# Neural-network predictions (not first-principles results)

TaMnCoAl (P$\bar{4}$, No. 81) by ML-r2SCAN meta-GGA -> μ_0M_s 0.004 T
Mg4Se3S (R3m) by ML-r2SCAN and r2SCAN+rVV10 -> reflectance in the transparent region below the gap 0.116
Pa6MnSb2 (P-62m) by ML-r2SCAN meta-GGA -> abs(P(E$_{F}$)) 1.8 %
Zn$_{3}$InGa$_{2}$Au$_{3}$ (Pmmn, No. 59) by ML-r2SCAN meta-GGA -> optical dielectric constant (imaginary part, 633 nm) 17.9
La$_{4}$Ge$_{2}$Bi (I$\bar{4}$2d, No. 122) by ML-r2SCAN+rVV10 -> density of states at the Fermi level 0.80 per eV per atom
In$_{3}$CuAg$_{2}$ (P321, No. 150) by ML-r2SCAN meta-GGA -> interband imaginary permittivity ε″ at 0.75 eV 65
Sr$_{2}$ZnGa$_{2}$Te$_{3}$CSe$_{5}$ (P1, No. 1) by ML-r2SCAN+SOC -> r²SCAN energy gap with spin-orbit interaction 1.41 eV
RbGeS2 (Pnma) by ML-r2SCAN+rVV10 and r2SCAN -> hole Fröhlich coupling constant 4.2
La$_{3}$Cu$_{2}$Au$_{3}$ (C2/m, No. 12) by ML-r2SCAN meta-GGA -> mean atomic volume 23.7 A^3/atom
Ca$_{4}$MgNb$_{3}$N$_{8}$ (P4mm, No. 99) by ML-r2SCAN meta-GGA -> volume-specific absorption cross-section σ$_{abs}$/V of a small sphere in H₂O (400–700 nm) 5.96 μm²/μm³
NaLiFe$_{6}$O$_{12}$ (Pmma, No. 51) by ML-r2SCAN meta-GGA -> highest magnetic moment on any atom 3.53 μ_B
BaSr$_{6}$Ca$_{2}$Sb$_{3}$O$_{18}$ (P$\bar{4}$m2, No. 115) by ML-r2SCAN meta-GGA -> reflectivity (550 nm) 7.2 %